Estimated by a model fitted to DFT

| crystal | method | remark | W_sep [J/m^2] |
|---|---|---|---|
| titanium aluminide (101) on yttrium disilicate (111) (thortveitite type) | ML-predicted r²SCAN+rVV10 | this method failed a lab check: a work of adhesion's change between two substrates | 1.29 |
| Pd(001) on Si-ended W5Si3(110) (W5Si3 structure) | ML-predicted r²SCAN+rVV10 | this method has passed no lab check, and failed one on pairs that react | 4.1 |
| P63mc MoN(10-10) on F-43m NbFeSb(110) | ML-predicted r²SCAN+rVV10 | this method failed a lab check: work of separation | 2.97 |
| orthorhombic perovskite SrNbO3(010)/body-centered cubic lithium(100) | ML-predicted r²SCAN+rVV10 | - | 1.25 |
| Pnma ZrPtGe(001) on P6422 TaSi2(10-11) | ML-predicted r²SCAN+rVV10 | - | 3.35 |
| cubic Pd3Sn(100)/cubic SrTl(110) | ML-predicted r²SCAN+rVV10 | - | 2.67 |
| AlB2-type ThNi2(10-11)/titanium disilicide (010) (Cmcm) | ML-predicted r²SCAN+rVV10 | - | 3.7 |
| I-42m V3S(110) on P-3m1 TiSe2(0001) | ML-predicted r²SCAN+rVV10 | - | 1.63 |